# Surrogate-model predictions for real and hypothetical materials (not simulated directly)

compound  space group  functional  net magnetization [μB/atom]
trigonal CuMnO6Rh  No. 163  ML-r²SCAN  0.16
Ba3Na3Bi7Te14  P3m1  ML-r2SCAN+rVV10  0.00
rhombohedral ordered RuI1.5Br0.75Cl0.75  No. 160  ML-r2SCAN+rVV10  0.00
LiPtCoSe4  Imma  ML-r²SCAN  0.00
CuNiCoGeSe4  P21  ML-r2SCAN+rVV10  0.00
monoclinic In3Nb4O3  No. 11  ML-r²SCAN  0.00
Sr6PbGeSe2  Pmc21  ML-r²SCAN  0.00
cubic AgS3Sc5Te5  No. 215  ML-HSE  0.00
tetragonal Ag9Ca8GaNi3Rh3  No. 139  ML-r²SCAN  0.00
orthorhombic FeMoO6Si2  No. 33  ML-r2SCAN+U  0.00
Ca5La5F12  R32  ML-GGA-PBEsol  0.00
Rb2Ba2OSe2  I4/mmm  ML-r²SCAN  0.00
monoclinic Co3O8Zn  No. 12  ML-HSE  0.00
trigonal CaCs3Hg4Mo8O35Sr5  No. 156  ML-r²SCAN  0.00
orthorhombic CuHfInS3  No. 63  ML-r2SCAN+rVV10  0.00
hexagonal S6SnV3  No. 193  ML-r²SCAN  0.00